These calculated values have been blurred a little, so none is exact

4H-carborundum, Sc–Be defect pair (Sc_Si–Be_Si) / approximate hybrid DFT (HSE06) (remark: Be_Si–Sc_Si can rearrange into a lower defect) / pairing energy ((Be_Si-Sc_Si)⁻³ from Be_Si⁻² + Sc_Si⁻¹, positive = bound): -1.01 eV
o-hafnium dioxide [Pca2₁], H–La defect pair (Hᵢ–La_Hf) / approximate hybrid DFT (HSE06) (remark: the host may rearrange around La_Hf–H_i(+2); the host may rearrange around La_Hf(+2)) / pairing energy (Fermi level at the host's own trapped hole's level, positive = bound): 0.12 eV
diamond-cubic germanium [Fd3̄m], Sn–B defect pair (Sn_Ge–B_Ge) / approximate hybrid DFT (HSE06) / pairing energy ((B_Ge-Sn_Ge)⁻¹ from B_Ge⁻¹ + Sn_Ge⁰, positive = bound): 0.46 eV
2H-WS2 [P63/mmc], C on S's site next to C on S's site / approximate hybrid DFT (HSE06) / pairing energy (Fermi level in the middle of the gap, positive = bound): 0.85 eV
zinc-blende aluminium arsenide [F4̄3m], vacancy–Si defect pair (V_Al–Si_Al) / approximate hybrid DFT (HSE06) (remark: Si_Al–v_Al can rearrange into a lower defect; v_Al can rearrange into a lower defect) / pairing energy (neutral pair from neutral constituents, positive = bound): 1.95 eV
monoclinic zirconium oxide, Ti–N defect pair (Ti_Zr–N_O) / approximate hybrid DFT (HSE06) (remark: N_O–Ti_Zr(+5) may not be converged) / pairing energy ((N_O-Ti_Zr)⁺⁵ from N_O⁺⁵ + Ti_Zr⁰, positive = bound): 1.23 eV
hafnon (hafnium orthosilicate), Ti–La defect pair (Ti_Hf–La_Hf) / approximate hybrid DFT (HSE06) / (−2/−1) CTL above the VBM: 3.48 eV
ordered Hf₀.₅Zr₀.₅O₂ [Pc], vacancy–Sc defect pair (V_O–Sc_Hf), chemically ordered alloy / approximate hybrid DFT (HSE06) / (+1/+2) CTL above the VBM: 0.13 eV
h-boron nitride [P6₃/mmc], C–B defect pair (C_N–B_N) / approximate hybrid DFT (HSE06) (remark: B_N–C_N(+3) may not be converged; B_N(+1) may not be converged) / pairing energy ((B_N-C_N)⁺³ from B_N⁺¹ + C_N⁺¹ + h⁺, positive = bound): 2.24 eV
β-Ga2O3 [C2/m], Fe on Ga's site next to Li on Ga's site / approximate hybrid DFT (HSE06) / pairing energy ((Fe_Ga-Li_Ga)⁺¹ from Fe_Ga⁰ + Li_Ga⁺¹, positive = bound): 0.39 eV
wurtzite ZnO [P63mc], N on O's site next to interstitial Li / approximate hybrid DFT (HSE06) / pairing energy (neutral pair from neutral constituents, positive = bound): 2.16 eV
alpha-aluminium oxide, Mg–C defect pair (Mg_Al–C_Al) / approximate hybrid DFT (HSE06) / pairing energy ((C_Al-Mg_Al)⁺² from C_Al⁺² + Mg_Al⁰, positive = bound): 0.65 eV